# Neural-network predictions (not first-principles results)

With ML-r2SCAN+rVV10, we obtain for BaSr3CdIn3Sn19 in R3m a Young's modulus of 37.9 GPa.

Calculations on rhombohedral Sb2SeS2 in R-3m, #166 with ML-r2SCAN+rVV10 yield a Young's modulus of 54 GPa.

With ML-r2SCAN, we obtain for orthorhombic TmCuGe2 in Immm, #71 a Young's modulus of 127 GPa.

With ML-r2SCAN+U, we obtain for rhombohedral Ta4Co3AuO16 in R32, #155 a Young's modulus of 242 GPa.